Output of a DFT surrogate for known or invented materials (not first-principles results)

Compound & Theory & Remark & Threshold shift [V] \\
\hline
a-SiO$_2$/(Nb,Y)O$_x$/a-HfO$_2$ (interlayer with Nb:Y = 50:50 and 3.6×10¹⁴ cations cm⁻²) & ML-r²SCAN & a learned potential made the glass; this method failed a lab check; the HfO2 is largely crystalline & -0.198 \\
amorphous SiO$_2$/HfO$_2$ with a mixed-oxide dipole layer (50% Ba, 50% Yb) & ML-r²SCAN & a learned potential made the glass; this method failed a lab check; the HfO2 is largely crystalline & -0.917 \\